Rough figures, taken from calculations and perturbed at random

According to approximate HSE06, Ge on Si's site next to interstitial H in α-quartz SiO2 has a binding energy evaluated at the conduction band's bottom of 0.29 eV.
At the approximate HSE06 level, La at a Hf site beside C substituting for O in HfO2 (Pca21) shows a binding energy associated with C_O(+1) + La_Hf(-1) → C_O–La_Hf(0) of 1.11 eV.
According to approximate HSE06, a molybdenum vacancy next to an extra, interstitial hydrogen atom in bulk 2H-MoS2 has a binding energy (attraction positive) for v_Mo(-1) + H_i(+1) → v_Mo–H_i(0) of 1.63 eV.
According to approximate HSE06, Y on Ge's site next to interstitial H in quartz-type GeO2 (remark: Y_Ge can rearrange into a lower defect) has a binding energy for all-neutral constituents of 5.45 eV.
At the approximate HSE06 level, In on Ga's site next to interstitial Li in wurtzite GaN shows a Fermi-level-dependent binding energy at mid-gap of 0.35 eV.
At the approximate HSE06 level, the nearest-neighbour configuration of the Sn_Si substitutional defect and an empty Si lattice site in silicon shows a binding energy of the 0 complex of 1.1 eV.
According to approximate HSE06, a vacancy of Al next to a vacancy of O in rhombohedral LaAlO3 (remark: the host may rearrange around v_Al–v_O(+1)) has a ε(+1/-1) − E_V of 0.74 eV.
At the approximate HSE06 level, the Hf_Al substitutional defect with one N atom in place of a host O atom as its nearest neighbour in theta-Al2O3 (C2/m) (remark: the host may rearrange around Hf_Al–N_O(+3)) shows a thermodynamic charge transition level (+3/+2) from the valence band of 0.09 eV.
According to approximate HSE06, B on Ge's site next to interstitial O in germanium has a E_B (neutral) of 0.79 eV.
According to approximate HSE06, the Ge_La-N_O complex in hexagonal La2O3 (remark: the host may rearrange around Ge_La–N_O(-2)) has an energy of the 0/-2 transition below the conduction band bottom of 1.83 eV.
At the approximate HSE06 level, the 1NN complex of a single B atom replacing Si with Al on the Si sublattice in 3C-SiC shows a complex binding energy for total charge -2 of -0.58 eV.
According to approximate HSE06, N substituting for O with substitutional N on the O site as its nearest neighbour in zircon, ZrSiO4 (remark: the host may rearrange around N_O–N_O(+3)) has a transition level for +3/+1 relative to the VBM of 1.57 eV.